| crystal | space group | system | functional | remark | result |
|---|---|---|---|---|---|
| C8H8HoNO9 | #2 | neutral H vacancy, μ_H at the H-rich limit | ML-DFT-r2SCAN | - | energy of formation 2.4 eV |
| Zn0.25Cd0.75Se–Zn0.25Mg0.75Se0.75Te0.25 heterointerface, strained to MgS0.5Se0.5 (001) | - | - | ML-HSE06 + spin-orbit coupling | this method failed a lab check | valence-band edge of the first layer above that of the second layer 0.1 eV |
| 2L-ScPSe4 | - | - | ML-r2SCAN+rVV10 | this method failed a lab check | work of separation 0.25 J/m2 |
| Sr3Cu4Ga4 | Immm | (011) surface | ML-DFT-r2SCAN | - | WF 2.5 eV |
| ordered SrSn0.5Ge0.5As2 | #82 | - | ML-DFT-r2SCAN | - | Tr(κL)/3 of the isotopically pure material at 300 K (BTE, r2SCAN functional) 0.6 W/(m·K) |
| non-crystalline Si0.75Zr0.25O0.669N0.887 | - | - | ML-r2SCAN with HSE06's shift | a learned potential made the glass; this method failed a lab check | estimated Tauc-plot optical bandgap 3.7 eV |
| non-crystalline 72.5B2O3-11Y2O3-16.5SiO2 (mol%) | - | - | ML-r2SCAN+rVV10 | a learned potential made the glass | Young's modulus of elasticity 49 GPa |
| ZnCoSi2 | #4 | (101) slab | an ML model of the study of adsorption in HSE06+D4 (starting from r2SCAN+rVV10's structures) | - | HSE06-D4 Ead of S -1.4 eV |
| spinel Er2CdS4 | - | - | ML-DFT-r2SCAN | without LO-TO splitting | maximum zone-center phonon frequency (no LO-TO splitting) 335 cm⁻¹ |
| amorphous Ti50Sr34Nb12Ga4 oxide | - | - | ML-r2SCAN+rVV10 | a learned potential made the glass | volumetric mass density 4.3 g/cm³ |
| Na3BZn2F9 | #164 | - | ML-DFT-HSE06 | - | estimated band gap Eg 0.0 eV |
| BaCuGaS3 | #63 | - | ML-DFT-r2SCAN | - | CBM effective mass 0.3 m_0 |
| Nd4Si2O7Te2Se | I41/amd | - | ML-DFT-r2SCAN | - | clamped-ion dielectric permittivity ε(∞) 5.7 |
| non-crystalline Si15C64H21 (density 2.351 g/cm³) | - | - | ML-r2SCAN+rVV10 | a learned potential made the glass | formation energy per atom 0.4 eV/atom |
| CdAlSbS | #160 | substitutional Cr on the Al site, at the chemical potential limit most favorable to the defect | ML-r2SCAN+rVV10 with HSE06 band edges | further charges may be stable | formation energy ΔEf with the Fermi level at the center of the bandgap 1.7 eV |
| HfGa9Mg2 | #123 | (001) slab | an ML model of the study of adsorption in HSE06+D4 (starting from r2SCAN's structures) | - | HSE06-D4 Ead of H 0.2 eV |